# Surrogate-model predictions for real and hypothetical materials

With ML-r2SCAN+rVV10, we obtain for a-Zr$_{52}$Co$_{48}$ (at.%, 2.437 g/cm3) (remark: a learned potential made the glass) a formation energy relative to the pure elements of 0.02 eV atom⁻¹.
With ML-r2SCAN meta-GGA, we obtain for K$_{2}$CsAlBr$_{6}$ (potassium cesium aluminum bromide) (C2, no. 5) an estimated band-gap energy of 4.39 eV.
With ML-r2SCAN meta-GGA, we obtain for La$_{3}$Sc$_{3}$In$_{5}$Ga intermetallic (Cmmm, no. 65) a bare plasma frequency ω$_{pl}$ of 2.51 eV.
With ML-r2SCAN+rVV10, we obtain for the cubic HoRh(110)/orthorhombic Bi$_{2}$O$_{2}$S(110) interface (remark: this method failed a lab check) a work of separation per unit area of 2.02 J/m^2.
Calculations on ML WS$_{2}$ on an As(0001) electrode with ML-r2SCAN+rVV10 yield an unrelaxed work of separation W$_{sep}$ of 0.27 J/m^2.
With ML-HSE06+SOC, we obtain for the junction between GaSb and InAlAs (In fraction 0.25), strained to AlAs (001) (remark: this method failed a lab check) a conduction band offset ΔE$_{c}$ (positive if lower in the first layer) of 0.03 eV.
Calculations on the hexagonal YSi$_{2}$(11$\bar{2}$0)/cubic BaSnO$_{3}$(110) interface, lattice match 2 with ML-r2SCAN+rVV10 (remark: this method failed a lab check) yield a work of separation per unit area of 1.76 J/m^2.
Calculations on a Nd-for-Ca substitution in Ca$_{2}$PdS$_{4}$ (calcium palladium sulfide) (Pbam, no. 55) with ML-DD-RSH-CAM (remark: further charges may be stable; 4f levels left out) yield a trap level E$_{t}$ − E$_{v}$ (+/0) of 0.96 eV.
Calculations on K5V2N5 (C2/m) with ML-r2SCAN meta-GGA yield an electron band mass of 1.56 m_0.
With ML-r2SCAN+rVV10, we obtain for the cubic LaZn(100)/orthorhombic ScSi(010) interface (remark: this method failed a lab check) a work of separation per unit area of 2.13 J/m^2.
With ML-HSE06 hybrid DFT, we obtain for the (101̄0) NaScMo₂O₈ surface (P3̄m1, no. 164) (from the bulk band edges) an ionization energy of 10.50 eV.
With ML-r2SCAN+rVV10 with HSE06 band edges, we obtain for Mg(0001) bonded to AlN(11$\bar{2}$0) an n-type Schottky barrier height of 2.52 eV.
Calculations on In$_{2}$AsP(001) contacted by TaIr$_{3}$ with ML-r2SCAN meta-GGA yield an interfacial energy of 1.17 J/m^2.
Calculations on BaMgSnGe2O7 (P-1) with ML-r2SCAN meta-GGA yield a bulk elastic modulus of 53 GPa.
Calculations on Ge6 Ru8 Sr3 Zn14 (P$\bar{6}$2m, no. 189) with ML-r2SCAN meta-GGA (remark: without LO-TO splitting) yield a highest phonon wavenumber at q = 0 (without LO–TO splitting) of 282 1/cm.
Calculations on non-crystalline SiO$_{2}$–SrO–La$_{2}$O$_{3}$ (78.6 mol% SiO$_{2}$, 19.4 mol% SrO, 2 mol% La$_{2}$O$_{3}$) with an ML model of a learned potential yield a density ρ of 2.85 g/cm³.